| crystal | space group | functional | shear modulus μ [GPa] |
|---|---|---|---|
| trigonal Sn3O | P-31c, trigonal | ML-r²SCAN+rVV10 | 20 |
| tetragonal MgNiPo2 | P4_2/mmc, tetragonal | ML-r²SCAN+U | 11 |
| tetragonal AgSi4SnSe8 | I4/mmm, tetragonal | ML-DFT (r2SCAN) | 14 |
| trigonal TaTi3GaN | P-3m1, trigonal | ML-DFT (PBEsol) | 91 |
| rhombohedral Li7ScHf2N6 | R-3, rhombohedral | ML-DFT (r2SCAN) | 121 |
| monoclinic RbLi2ZnCd2Sb3 | P2_1, monoclinic | ML-r²SCAN+rVV10 | 21 |
| TbYGe | I4/mmm | ML-DFT (PBEsol) | 42 |
| TlGe2PTe4 | Pnma | ML-DFT (r2SCAN) | 8 |
| orthorhombic Ti3Nb2SnO10 | Fddd, orthorhombic | ML-r²SCAN+U | 59 |
| monoclinic Ca2CeAl3GeN7 | P2/c, monoclinic | ML-DFT (r2SCAN) | 78 |
| orthorhombic Dy2Cr4O15 | Amm2, orthorhombic | ML-r²SCAN+U | 22 |
| orthorhombic Ti2BeCo2Pt | Pmm2, orthorhombic | ML-DFT (r2SCAN) | 80 |
| Ba3Mg2Al7 | R-3m | ML-DFT (r2SCAN) | 34 |
| monoclinic CdHAsTeO6 | P2_1, monoclinic | ML-DFT (r2SCAN) | 29 |
| trigonal ThHf2S6 | P-31m, trigonal | ML-DFT (r2SCAN) | 19 |
| tetragonal Tl2PbIn | P4mm, tetragonal | ML-DFT (r2SCAN) | 7 |
| triclinic K4CrI6 | P1, triclinic | ML-r²SCAN+U+rVV10 | 6 |
| TiPt5Ga2 | I4/mmm | ML-DFT (r2SCAN) | 79 |
| monoclinic Zn2NiIrO6 | P2_1/c, monoclinic | ML-DFT (r2SCAN) | 71 |
| orthorhombic UFeZn4 | Cmmm, orthorhombic | ML-DFT (r2SCAN) | 52 |
| orthorhombic Al7Cu3Sn3S18 | Fmmm, orthorhombic | ML-r²SCAN+rVV10 | 40 |
| monoclinic TmNi3Zn9 | C2/m, monoclinic | ML-DFT (r2SCAN) | 52 |
| Rh13Ga2Te5 | P6/mmm | ML-DFT (r2SCAN) | 52 |
| La3Pr3Sb5Se | C2/m | ML-r²SCAN+rVV10 | 37 |